Approximate values from a learned model for possibly hypothetical materials.

- Fm-3m Ni(100) on Fm-3m Na2Se(111): ML-r2SCAN+rVV10 with HSE06 band edges (remark: this method failed a lab check) Ec − EF at the interface 0.17 eV
- I4/mcm Ni2B(101) on Cmce Bi2TeO6(010): ML-r2SCAN+rVV10 with HSE06 band edges (remark: this method failed a lab check) Ec − EF at the interface 0.45 eV
- NbSi2(10-10) (P6222) on an InGaSb2(001) (P-4m2) [zincblende (100)] substrate: ML-r2SCAN+rVV10 with HSE06 band edges (remark: this method failed a lab check) Ec − EF at the interface 0.09 eV
- CoPt(100) (P4/mmm) on a Sr2B2O5(001) (P21/c) substrate: ML-r2SCAN+rVV10 with HSE06 band edges (remark: this method failed a lab check) Ec − EF at the interface 2.09 eV
- Hf(10-11) (P63/mmc) on a TiNiSn(110) (F-43m) substrate: ML-r2SCAN+rVV10 with HSE06 band edges (remark: this method failed a lab check) Ec − EF at the interface 0.05 eV
- TiGe2(111) (Fddd) on a SrO(100) (Fm-3m) substrate: ML-r2SCAN+rVV10 with HSE06 band edges (remark: this method failed a lab check) Ec − EF at the interface 2.28 eV
- Fe(100) (Im-3m) on a CsF(100) (Fm-3m) substrate: ML-r2SCAN+rVV10 with HSE06 band edges (remark: this method failed a lab check) Ec − EF at the interface 1.42 eV
- Ni3Se2(10-11) (R32) on a MgB4(100) (Pnma) substrate: ML-r2SCAN+rVV10 with HSE06 band edges (remark: this method failed a lab check) Ec − EF at the interface 1.20 eV
- Pnma HfSi(110) on P42/nmc HfO2(001): ML-r2SCAN+rVV10 with HSE06 band edges (remark: this method failed a lab check) Ec − EF at the interface 1.68 eV
- ErSb(100) (Fm-3m) on a BiGaO3(001) (Pcca) substrate: ML-r2SCAN+rVV10 with HSE06 band edges (remark: this method failed a lab check; 4f levels left out) Ec − EF at the interface 0.23 eV
- Ta(111) (Im-3m) on a ZnPtF6(01-12) (R-3) substrate: ML-r2SCAN+rVV10 with HSE06 band edges (remark: this method failed a lab check) Ec − EF at the interface 1.00 eV
- IrGe(001) (Pnma) on a ZnSiO3(100) (C2/c) substrate: ML-r2SCAN+rVV10 with HSE06 band edges (remark: this method failed a lab check) Ec − EF at the interface 2.07 eV
- Pm-3m CoGa(111) on C2/c LuNbO4(010): ML-r2SCAN+rVV10 with HSE06 band edges (remark: this method failed a lab check) Ec − EF at the interface 0.74 eV
- P63/mmc Ti2GaN(0001) on I4/mmm Ba2ZrO4(001): ML-r2SCAN+rVV10 with HSE06 band edges (remark: this method failed a lab check) Ec − EF at the interface 0.18 eV
- FePd(100) (P4/mmm) on a ThS2(011) (Pnma) substrate, coincidence cell 2: ML-r2SCAN+rVV10 with HSE06 band edges (remark: this method failed a lab check) Ec − EF at the interface -0.01 eV
- P6/mmm HfB2(0001) on P63/mmc CuScO2(11-22): ML-r2SCAN+rVV10 with HSE06 band edges (remark: this method failed a lab check) Ec − EF at the interface 1.61 eV